{"formula": "YW₆Zn₆", "sg": "Immm", "xc": "ML-DFT (r2SCAN)", "ρλ product along the best axis [×10⁻¹⁶ Ω m²]": 13.5}
{"formula": "La₂AgZn₅", "sg": "Cmcm", "xc": "ML-DFT (r2SCAN)", "ρλ product along the best axis [×10⁻¹⁶ Ω m²]": 14.8}
{"formula": "Ca2Pt3ZnGe4", "sg": "P-4m2", "xc": "ML-DFT (r2SCAN)", "ρλ product along the best axis [×10⁻¹⁶ Ω m²]": 11.1}
{"formula": "Mg₂Pd₂Si", "sg": "C2/c", "xc": "ML-DFT (r2SCAN)", "ρλ product along the best axis [×10⁻¹⁶ Ω m²]": 10.8}